junction between In<sub>0.3125</sub>Ga<sub>0.6875</sub>As<sub>0.875</sub>P<sub>0.125</sub> and ZnTe<sub>0.6875</sub>S<sub>0.3125</sub> on InAs<sub>0.375</sub>P<sub>0.625</sub>(001)
functional: ML-HSE06 with spin–orbit coupling
remark: this method failed a lab check
valence-band edge of In<sub>0.3125</sub>Ga<sub>0.6875</sub>As<sub>0.875</sub>P<sub>0.125</sub> above that of ZnS<sub>0.3125</sub>Te<sub>0.6875</sub>: 0.31 eV